Estimated by a model fitted to DFT

Calculations on the P3̄m1 TiSe₂(0001)/Fm3̄m ThN(100) interface with ML-estimated r2SCAN+rVV10 yield a separation work of 1.8 J/m2.
Calculations on the R3̄c PrAlO₃(112̄0)/P31c Ge₃N₄(101̄0) interface with ML-estimated r2SCAN+rVV10 yield a separation work of 2.1 J/m2.
With ML-estimated r2SCAN+rVV10, we obtain for the Pm3̄m HfIr₃(111)/P6₃mc AlN(112̄0) interface (remark: this method failed a lab check: work of separation) a separation work of 2.9 J/m2.
With ML-estimated r2SCAN+rVV10, we obtain for the P2₁3 PdGa(110)/I4/mcm Ta₅Si₃(110) interface a separation work of 3.8 J/m2.
With ML-estimated r2SCAN+rVV10, we obtain for the Im3̄m V(100)/P3̄m1 PdTe₂(0001) interface a separation work of 2.6 J/m2.
Calculations on the Cmce CoGe₂(110)/R3̄m RbDyO₂(0001) interface with ML-estimated r2SCAN+rVV10 (remark: this method failed a lab check: work of separation) yield a separation work of 0.5 J/m2.
With ML-estimated r2SCAN+rVV10, we obtain for the P2₁3 PtAl(110)/I4/mcm Ta₅Si₃(110) interface a separation work of 4.3 J/m2.
Calculations on the Bi(0001)–antifluorite-structured Li₂O(110) interface with ML-estimated r2SCAN+rVV10 (remark: this method failed a lab check: a work of adhesion's change between two substrates) yield an ideal work of separation (W_sep) of 0.3 J/m2.
Calculations on the Pnma SrCaSi(001)/P6₃/mmc BaAgSb(0001) interface with ML-estimated r2SCAN+rVV10 yield a separation work of 1.2 J/m2.
Calculations on Im-3m Mo(111) on Fm-3m LaTe(100) with ML-estimated r2SCAN+rVV10 yield a separation work of 1.9 J/m2.
Calculations on the P6/mmm LaZn₅(101̄0)/P3̄m1 CaCd₂P₂(101̄1) interface with ML-estimated r2SCAN+rVV10 (remark: this method failed a lab check: work of separation) yield a separation work of 1.4 J/m2.
Calculations on the Im3̄m K(110)/I4₁/a CaZnF₄(001) interface with ML-estimated r2SCAN+rVV10 (remark: this method failed a lab check: work of separation) yield a separation work of 0.4 J/m2.